Neural-network predictions for real and hypothetical materials:

ML-r²SCAN+D3 predicts that amorphous Sb0.13Te0.6Se0.27 (remark: a learned potential made the glass) has a predicted bandgap energy with band tails omitted of 0.91 eV.